Properties predicted by machine learning (not first-principles results).

AsPPtF$_6$ in C2/c
functional: ML-r2SCAN
r2SCAN gap without the coupling: 2.35 eV

C$_{15}$H$_{18}$InNCo$_4$S in P2$_1$
functional: ML-r2SCAN+rVV10 shifted to the HSE06 gap
onset of direct absorption at 1 per μm: 3.16 eV

cubic AgI (110) on an orthorhombic NiSi (011) substrate, coincidence cell 4
functional: ML-r2SCAN+rVV10
shortest distance across: 2.46 Å

a-Si$_{0.86}$Zr$_{0.11}$B$_{0.03}$O$_{1.231}$N$_{0.503}$
functional: ML-r2SCAN+rVV10
remark: a learned potential made the glass
mean coordination of the cations: 4.10